Machine-learning estimates, not calculations

formula, case, functional, remark, result
C-type Sc2O3, Mg-on-Sc substitution as a nearest neighbour of a vacancy left by a missing Sc atom, ML-estimated HSE06, shallow levels aren't counted, -2/-4 level relative to the VBM 2.13 eV
4H-SiC, Cr in interstitial configuration with charge +3, ML-estimated r2SCAN, -, energy barrier for diffusion (excluding formation) 3.02 eV